an ML model of a dielectric-dependent hybrid + spin-orbit coupling gives PbSn0.5Ti0.5O3/NaTa0.5Sb0.5O3 on SrTiO3(001) (remark: this method failed a lab check) a VBM of PbSn₀.₅Ti₀.₅O₃ relative to NaTa₀.₅Sb₀.₅O₃ of 1.49 eV.
an ML model of a dielectric-dependent hybrid + spin-orbit coupling predicts that K0.5Na0.5Ta0.25Nb0.75O3/NaNbO3 on CaZr0.5Ge0.5O3(001) (remark: this method failed a lab check) has a VBM of K₀.₅Na₀.₅Ta₀.₂₅Nb₀.₇₅O₃ relative to NaNbO₃ of 0.08 eV.
an ML model of a dielectric-dependent hybrid + spin-orbit coupling predicts that Sr0.5Ca0.5SnO3/LaAl0.5Sc0.5O3 on PbSnO3(001) (remark: this method failed a lab check) has a VBM of Sr₀.₅Ca₀.₅SnO₃ relative to LaAl₀.₅Sc₀.₅O₃ of -0.65 eV.
an ML model of a dielectric-dependent hybrid + spin-orbit coupling predicts that Sr0.5Ca0.5TiO3/KTa0.5Nb0.5O3 on La0.5Bi0.5Al0.75Sc0.25O3(001) (remark: this method failed a lab check) has a VBM of Sr₀.₅Ca₀.₅TiO₃ relative to KTa₀.₅Nb₀.₅O₃ of 0.32 eV.
an ML model of a dielectric-dependent hybrid + spin-orbit coupling predicts that the β-AlGaO₃/β-AlInₓGa₁₋ₓO₃ (x = 0.5) heterojunction on a (010) β-Al₀.₂₅In₀.₂₅Ga₁.₅O₃ substrate (remark: this method failed a lab check) has a VBM of β-AlGaO₃ relative to β-AlIn₀.₅Ga₀.₅O₃ of 0.07 eV.
an ML model of a dielectric-dependent hybrid + spin-orbit coupling gives the β-(AlₓGa₁₋ₓ)₂O₃ (x = 0.75)/β-(InₓSc₁₋ₓ)₂O₃ (x = 0.25) heterojunction on a (010) β-Al₀.₅In₀.₂₅Ga₁.₂₅O₃ substrate (remark: this method failed a lab check) a VBM of β-Al₁.₅Ga₀.₅O₃ relative to β-In₀.₅Sc₁.₅O₃ of -0.17 eV.
an ML model of a dielectric-dependent hybrid + spin-orbit coupling gives La0.5Bi0.5Al0.25Sc0.75O3/PbSn0.25Ti0.75O3 on SrHf0.25Ti0.75O3(001) (remark: this method failed a lab check) a VBM of La₀.₅Bi₀.₅Al₀.₂₅Sc₀.₇₅O₃ relative to PbSn₀.₂₅Ti₀.₇₅O₃ of -0.15 eV.
an ML model of a dielectric-dependent hybrid + spin-orbit coupling gives the β-AlGaO₃/β-Al₀.₇₅In₀.₅Ga₀.₇₅O₃ heterojunction on a (2̄01) β-Ga₂O₃ substrate (remark: this method failed a lab check) a VBM of β-AlGaO₃ relative to β-Al₀.₇₅In₀.₅Ga₀.₇₅O₃ of -0.48 eV.
an ML model of a dielectric-dependent hybrid + spin-orbit coupling predicts that β-Al0.25In1.75O3/β-Al1.25In0.5Ga0.25O3 on β-Al1.25In0.5Ga0.25O3(−201) (remark: this method failed a lab check) has a VBM of β-Al₀.₂₅In₁.₇₅O₃ relative to β-Al₁.₂₅In₀.₅Ga₀.₂₅O₃ of 0.68 eV.
an ML model of a dielectric-dependent hybrid + spin-orbit coupling gives the LaAlₓSc₁₋ₓO₃ (x = 0.75)/SrGeO₃ heterojunction on a (001) LaAl₀.₇₅Sc₀.₂₅O₃ substrate (remark: this method failed a lab check) a VBM of LaAl₀.₇₅Sc₀.₂₅O₃ relative to SrGeO₃ of 0.03 eV.
an ML model of a dielectric-dependent hybrid + spin-orbit coupling predicts that the SrSnO₃/NaNbO₃ heterojunction on a (001) K₀.₅Na₀.₅Ta₀.₂₅Nb₀.₇₅O₃ substrate (remark: this method failed a lab check) has a VBM of SrSnO₃ relative to NaNbO₃ of -0.65 eV.
an ML model of a dielectric-dependent hybrid + spin-orbit coupling predicts that the NaTaO₃/LaAlₓSc₁₋ₓO₃ (x = 0.75) heterojunction on a (001) K₀.₅Na₀.₅NbO₃ substrate (remark: this method failed a lab check) has a VBM of NaTaO₃ relative to LaAl₀.₇₅Sc₀.₂₅O₃ of -0.16 eV.
an ML model of a dielectric-dependent hybrid + spin-orbit coupling gives the PbSnₓTi₁₋ₓO₃ (x = 0.25)/PbHfₓTi₁₋ₓO₃ (x = 0.75) heterojunction on a (001) KTaO₃ substrate (remark: this method failed a lab check) a VBM of PbSn₀.₂₅Ti₀.₇₅O₃ relative to PbHf₀.₇₅Ti₀.₂₅O₃ of -0.03 eV.
an ML model of a dielectric-dependent hybrid + spin-orbit coupling gives the LaScO₃/LaScₓY₁₋ₓO₃ (x = 0.75) heterojunction on a (001) PrScO₃ substrate (remark: this method failed a lab check) a VBM of LaScO₃ relative to LaSc₀.₇₅Y₀.₂₅O₃ of -0.02 eV.
an ML model of a dielectric-dependent hybrid + spin-orbit coupling predicts that the β-Al₀.₅In₀.₂₅Ga₁.₂₅O₃/β-(AlₓGa₁₋ₓ)₂O₃ (x = 0.75) heterojunction on a (2̄01) β-AlGaO₃ substrate (remark: this method failed a lab check) has a VBM of β-Al₀.₅In₀.₂₅Ga₁.₂₅O₃ relative to β-Al₁.₅Ga₀.₅O₃ of 0.63 eV.
an ML model of a dielectric-dependent hybrid + spin-orbit coupling predicts that the β-(AlₓIn₁₋ₓ)₂O₃ (x = 0.75)/β-Al₀.₅In₀.₂₅Ga₁.₂₅O₃ heterojunction on a (2̄01) β-Ga₂O₃ substrate (remark: this method failed a lab check) has a VBM of β-Al₁.₅In₀.₅O₃ relative to β-Al₀.₅In₀.₂₅Ga₁.₂₅O₃ of -0.21 eV.
an ML model of a dielectric-dependent hybrid + spin-orbit coupling predicts that the KTaₓSb₁₋ₓO₃ (x = 0.5)/CaSnO₃ heterojunction on a (001) La₀.₅Y₀.₅ScO₃ substrate (remark: this method failed a lab check) has a VBM of KTa₀.₅Sb₀.₅O₃ relative to CaSnO₃ of 0.24 eV.
an ML model of a dielectric-dependent hybrid + spin-orbit coupling gives the CaSnO3/BiSc0.75Al0.25O3 heterojunction (substrate: SrTiO3(001)) (remark: this method failed a lab check) a VBM of CaSnO₃ relative to BiAl₀.₂₅Sc₀.₇₅O₃ of -1.77 eV.
an ML model of a dielectric-dependent hybrid + spin-orbit coupling predicts that the β-(InₓGa₁₋ₓ)₂O₃ (x = 0.125)/β-Al₁.₂₅In₀.₅Ga₀.₂₅O₃ heterojunction on a (010) β-Al₀.₂₅Ga₁.₇₅O₃ substrate (remark: this method failed a lab check) has a VBM of β-In₀.₂₅Ga₁.₇₅O₃ relative to β-Al₁.₂₅In₀.₅Ga₀.₂₅O₃ of 0.11 eV.
an ML model of a dielectric-dependent hybrid + spin-orbit coupling gives the β-Ga₂O₃/β-(AlₓGa₁₋ₓ)₂O₃ (x = 0.125) heterojunction on a (001) β-Al₀.₅In₀.₂₅Ga₁.₂₅O₃ substrate (remark: this method failed a lab check) a VBM of β-Ga₂O₃ relative to β-Al₀.₂₅Ga₁.₇₅O₃ of 0.00 eV.
an ML model of a dielectric-dependent hybrid + spin-orbit coupling predicts that the SrZrₓTi₁₋ₓO₃ (x = 0.5)/SrZrₓHf₁₋ₓO₃ (x = 0.5) heterojunction on a (001) LaAl₀.₂₅Sc₀.₇₅O₃ substrate (remark: this method failed a lab check) has a VBM of SrZr₀.₅Ti₀.₅O₃ relative to SrZr₀.₅Hf₀.₅O₃ of 0.35 eV.
an ML model of a dielectric-dependent hybrid + spin-orbit coupling gives Ba0.5Sr0.5HfO3/Ba0.5Ca0.5ZrO3 on LSAT(001) (remark: this method failed a lab check) a VBM of Ba₀.₅Sr₀.₅HfO₃ relative to Ba₀.₅Ca₀.₅ZrO₃ of 0.03 eV.
an ML model of a dielectric-dependent hybrid + spin-orbit coupling predicts that the PbZrO₃/LaScO₃ heterojunction on a (001) LaGa₀.₅Sc₀.₅O₃ substrate (remark: this method failed a lab check) has a VBM of PbZrO₃ relative to LaScO₃ of 0.84 eV.
an ML model of a dielectric-dependent hybrid + spin-orbit coupling predicts that SrHfO3/KTa0.25Nb0.75O3 on BaSnO3(001) (remark: this method failed a lab check) has a VBM of SrHfO₃ relative to KTa₀.₂₅Nb₀.₇₅O₃ of -0.64 eV.
an ML model of a dielectric-dependent hybrid + spin-orbit coupling gives the BaₓSr₁₋ₓZrO₃ (x = 0.5)/PbTiO₃ heterojunction on a (001) YInO₃ substrate (remark: this method failed a lab check) a VBM of Ba₀.₅Sr₀.₅ZrO₃ relative to PbTiO₃ of -1.53 eV.
an ML model of a dielectric-dependent hybrid + spin-orbit coupling predicts that the SrZrO₃/SrSnO₃ heterojunction on a (001) Y₀.₅Bi₀.₅ScO₃ substrate (remark: this method failed a lab check) has a VBM of SrZrO₃ relative to SrSnO₃ of 0.18 eV.
an ML model of a dielectric-dependent hybrid + spin-orbit coupling predicts that the NaNbO₃/BaₓPb₁₋ₓSnO₃ (x = 0.5) heterojunction on a (001) KTaO₃ substrate (remark: this method failed a lab check) has a VBM of NaNbO₃ relative to Ba₀.₅Pb₀.₅SnO₃ of -0.09 eV.
an ML model of a dielectric-dependent hybrid + spin-orbit coupling predicts that the KₓAg₁₋ₓNbO₃ (x = 0.5)/AgTaO₃ heterojunction on a (001) SrTiO₃ substrate (remark: this method failed a lab check) has a VBM of K₀.₅Ag₀.₅NbO₃ relative to AgTaO₃ of -0.07 eV.
an ML model of a dielectric-dependent hybrid + spin-orbit coupling gives the PbHfO₃/BaₓPb₁₋ₓTiO₃ (x = 0.5) heterojunction on a (001) SrTiO₃ substrate (remark: this method failed a lab check) a VBM of PbHfO₃ relative to Ba₀.₅Pb₀.₅TiO₃ of -0.08 eV.
an ML model of a dielectric-dependent hybrid + spin-orbit coupling gives the Ca₀.₅Pb₀.₅Sn₀.₇₅Ti₀.₂₅O₃/NaSbO₃ heterojunction on a (001) SrSnO₃ substrate (remark: this method failed a lab check) a VBM of Ca₀.₅Pb₀.₅Sn₀.₇₅Ti₀.₂₅O₃ relative to NaSbO₃ of 1.36 eV.
an ML model of a dielectric-dependent hybrid + spin-orbit coupling predicts that PbSnO3/LaAl0.25Sc0.75O3 on K0.5Na0.5TaO3(001) (remark: this method failed a lab check) has a VBM of PbSnO₃ relative to LaAl₀.₂₅Sc₀.₇₅O₃ of 0.49 eV.
an ML model of a dielectric-dependent hybrid + spin-orbit coupling predicts that the SrHfₓTi₁₋ₓO₃ (x = 0.75)/BiScO₃ heterojunction on a (001) LSAT substrate (remark: this method failed a lab check) has a VBM of SrHf₀.₇₅Ti₀.₂₅O₃ relative to BiScO₃ of -1.24 eV.